Properties predicted by machine learning for real and hypothetical materials (not calculations).

hexagonal Ru3Se(22-41) surface [P6/mmm] | ML-PBEsol | work function Φ 4.70 eV
Sc4Ni5Zn [P4/mmm] | ML-r2SCAN | Drude plasma energy ħΩ_p 5.27 eV